ML estimates for possibly hypothetical materials:

F2 Sn3 Tl1 in P6/mmm by ML-DFT (r2SCAN) -> shear modulus 11 GPa
Nb3 Ni6 Rh6 Zr1 in P-4m2 by ML-DFT (r2SCAN) -> predicted band gap 0.0 eV
Ru(0001) on B-ended Mo2B(001) (CuAl2 structure) by ML-r²SCAN+rVV10 (remark: this method failed a lab check) -> work of separation 5.2 J/m²
As2 Ni5 Ta1 in I4/mmm by ML-DFT (r2SCAN) -> formation energy -0.3 eV/atom
Ba3 Ge1 O5 in I4/mcm by ML-r²SCAN0 -> static dielectric constant 21
Al1 Ir1 Si1 in P4mm by ML-DFT (r2SCAN) -> predicted band gap 0.0 eV
C1 O1 Ti6 in P-31c by ML-DFT (r2SCAN) -> resistivity at 300 K 161 μΩ cm
interface of In<sub>x</sub>Al<sub>1−x</sub>As (x = 0.875) with In<sub>0.25</sub>Al<sub>0.75</sub>As<sub>0.5625</sub>Sb<sub>0.4375</sub>, strained to InP (001) by ML-HSE06 + spin-orbit coupling (remark: this method failed a lab check) -> electron barrier from the first layer into the second 1.0 eV
Cr1 I6 Rb2 Tl1 in C2/m by ML-r²SCAN+U+rVV10 -> electron effective mass 3 m_e
Ti<sub>3</sub>Hf electrode on amorphous Al<sub>2</sub>O<sub>3</sub>, with 2 interfacial O atoms per nm² by ML-DFT (r2SCAN) (remark: a learned potential made the glass; this method failed a lab check) -> effective work function 3.7 eV
Al7 Pt1 Rh1 Ti1(110) surface in I4mm by ML-DFT (PBEsol) -> work function 4.4 eV
Cu10 Mo2 Sm1 in Immm by ML-DFT (r2SCAN) -> shear modulus 57 GPa
Al1 As4 Ga1 Sn1 Zn1 in P-1 by ML-DFT (r2SCAN) -> electronic permittivity by r2SCAN 11
amorphous SiO2/HfO2 with an oxide layer of 50% Mg and 50% Tb by ML-DFT (r2SCAN) (remark: a learned potential made the glass; this method failed a lab check; the HfO2 is largely crystalline) -> threshold shift -0.38 V
CsHgBr3 in C2/c by ML-DFT (r2SCAN) -> predicted band gap 1.8 eV
kesterite silver zinc tin sulfide, N<sub>S</sub> center by ML-hybrid DFT (HSE06) (remark: further charges may be stable) -> transition level above valence band (0/-1) 0.6 eV
Ag7 As1 Au8(110) surface in I4/mmm by ML-DFT (r2SCAN) -> surface energy 0.8 J/m2
Ca3 Si2 Zn9 in Immm by ML-DFT (r2SCAN) -> formation energy -0.3 eV/atom
aluminum monoselenide (AlSe) in P6<sub>3</sub>/mmc, V<sub>Al</sub> center by ML-hybrid DFT (HSE06) (remark: further charges may be stable) -> transition level above valence band (0/-1) 0.4 eV
In2ZrTe3 in P21/m by ML-G0W0 with spin-orbit coupling -> predicted band gap 0.3 eV
Cd2 Se3 Zn1 in Imm2 by ML-DFT (r2SCAN) -> formation energy -0.8 eV/atom
As8 Ga1 In3 Tl4 in R-3 by ML-r²SCAN+rVV10 -> plasma frequency 1.1 eV
As8 Sb6 Si8 Te9 in P312, C<sub>Sb</sub> center by ML-DD-RSH-CAM (remark: further charges may be stable) -> transition level above valence band (0/-1) 0.0 eV
amorphous Si63Hf30Zr7 oxide by ML-r²SCAN with HSE06's shift (remark: a learned potential made the glass; this method failed a lab check) -> predicted Tauc gap 6.0 eV
Cd1 Mg6 O7(11-26) surface in R-3m by ML-r²SCAN+rVV10 -> ionization potential 5.0 eV
As7 Cu10 Sc6 Y3 in Pnma by ML-DFT (r2SCAN) -> plasma frequency 1.7 eV
Bi4 Fe1(110) surface in Im-3m by ML-RPBE -> adsorption energy of H by RPBE 0.1 eV
Ca1 Sb2 Se6 Te7 Y6(011) surface in Immm, from the bulk band edges by ML-hybrid DFT (HSE06) -> ionization potential 5.4 eV
Li1 Pd2 Sc1(111) surface in Fm-3m by ML-RPBE -> adsorption energy of OH by RPBE -1.5 eV
HoNiSb(110) (F-43m) on a ZrSi<sub>2</sub>(001) (Cmcm) substrate by ML-r²SCAN+rVV10 (remark: this method failed a lab check) -> work of separation 2.3 J/m²
Si0.125Ge0.875/AlAs0.25P0.75 on Si0.125Ge0.875(001) by ML-HSE06 + spin-orbit coupling (remark: this method failed a lab check) -> hole barrier from the first layer into the second 1.3 eV
Mg8 Ni1 Pd2 in C2/m by ML-DFT (r2SCAN) -> formation energy -0.3 eV/atom